| compound | space group | case | theory | remark | result |
|---|---|---|---|---|---|
| SrZnOTe | #5 | - | ML-DFT (r2SCAN) | - | energy of formation -1.82 eV per atom |
| alpha-PtO2 | #186 | (10-10) face | ML-RPBE | - | adsorption energy of OH by RPBE 0.76 eV |
| Eu6Hf5PaO17N | #47 | - | ML-DFT (r2SCAN) | - | shear modulus 87 GPa |
| film of Li(110) on Cu3TaSe4(110) | - | - | ML-r²SCAN+rVV10 | this method failed a lab check | work of separation 1.31 J/m² |
| TiN(110)–ML α-In2Se3 (tetrahedral In down) interface | - | - | ML-r²SCAN+rVV10 | - | unrelaxed work of separation 2.77 J/m² |
| RbLi2(OH)3 | P21/m | at 300 K | ML-r²SCAN+U | - | isotopically pure lattice thermal conductivity 1.87 W/(m K) |
| VFeCuSi | #26 | - | ML-r²SCAN+rVV10 | - | predicted band gap 0.00 eV |
| CdPt/amorphous ZrO2 | - | - | ML-DFT (r2SCAN) | a learned potential made the glass | unrelaxed work of separation 1.10 J/m² |
| a-SiO2/a-HfO2 interface with Nb–Y oxide interlayer (cation ratio 50:50) | - | - | ML-DFT (r2SCAN) | a learned potential made the glass; this method failed a lab check; the HfO2 is largely crystalline | threshold shift -0.198 V |
| amorphous (HfO2)0.738(Nb2O5)0.19(TiO2)0.071 | - | - | ML-DFT (r2SCAN) | a learned potential made the glass | static dielectric constant 20.5 |
| crystalline ZrN/amorphous SiO2 | - | - | ML-DFT (r2SCAN) | a learned potential made the glass; this method failed a lab check | effective work function 3.12 eV |
| Nb2MnRh9 | #123 | - | ML-DFT (r2SCAN) | - | predicted band gap 0.00 eV |